These calculated values have been blurred a little, so none is exact

Calculations on Sc on Ga's site next to a vacancy of N in wurtzite GaN (P63mc) with approximate HSE06 yield a distance of the +1/0 level below the conduction band of 0.52 eV.
With approximate HSE06, we obtain for Si on Hf's site next to Ta on Hf's site in polar orthorhombic HfO2 (remark: some electrons of Si_Hf–Ta_Hf(-6) may be the host's own; Si_Hf–Ta_Hf(-6) may not be converged; some electrons of Si_Hf–Ta_Hf(-7) may be the host's own; Si_Hf–Ta_Hf(-7) may not be converged; the host may rearrange around Si_Hf–Ta_Hf(-6)) a transition level below conduction band (-6/-7) of -0.11 eV.
With approximate HSE06, we obtain for one Ta atom in place of a host Hf atom directly beside the O interstitial in Hf0.5Zr0.5O2 in hafnia's polar orthorhombic form, with Hf and Zr in alternate (001) planes (remark: the host may rearrange around Ta_Hf–O_i(+3)) a ε(+3/+1) measured down from the conduction band edge of 5.33 eV.
With approximate HSE06, we obtain for a nearest-neighbor pair of titanium at an aluminum site and substitutional carbon on the oxygen sublattice in α-Al2O3 (remark: C_O–Ti_Al(+4) may not be converged) a distance of the +4/+3 level below the conduction band of 6.08 eV.
Calculations on Fe substituting for Ga directly beside the Zn_Ga substitutional defect in monoclinic Ga2O3 with approximate HSE06 yield a ε(+1/0) measured down from the conduction band edge of 3.48 eV.
With approximate HSE06, we obtain for the C_O-Ga_Zr complex in monoclinic ZrO2 a charge transition level (+1/-3) below the conduction band minimum of 1.55 eV.
With approximate HSE06, we obtain for a nearest-neighbor pair of the O vacancy and substitutional C on the O sublattice in bixbyite In2O3 (Ia-3) (remark: C_O–v_O(+8) may not be converged; C_O–v_O(+6) may not be converged; the host may rearrange around C_O–v_O(+8)) a +8/+6 thermodynamic level below the CBM of 1.82 eV.
With approximate HSE06, we obtain for a complex of the Ga vacancy and Zn substituting for Ga at nearest-neighbour separation in zinc-blende GaAs (remark: the host may rearrange around Zn_Ga–v_Ga(-1); Zn_Ga–v_Ga can rearrange into a lower defect) a E_C − ε(-1/-2) of 1.14 eV.
Calculations on the nearest-neighbour pair of a vacant Ge site and P at a site normally held by Ge in Ge-I with approximate HSE06 yield a distance of the -1/-2 level below the conduction band of 0.61 eV.
Calculations on C at a Si site in low quartz (SiO2) with approximate HSE06 yield a transition level below conduction band (+1/0) of 7.11 eV.
With approximate HSE06, we obtain for an empty Mg lattice site as a nearest neighbour of interstitial H in rock-salt MgO a CBM-referenced depth of ε(+1/0) of 6.62 eV.
With approximate HSE06 hybrid DFT, we obtain for carbon-site sulfur next to silicon-site vanadium in 4H-SiC a (3+/2+) charge transition level below the CBM of 3.03 eV.
Calculations on O substituting for N beside Mg at a Si site in beta-Si3N4 with approximate HSE06 (remark: the host may rearrange around Mg_Si–O_N(-3)) yield a -1/-3 level below the conduction band minimum of -0.24 eV.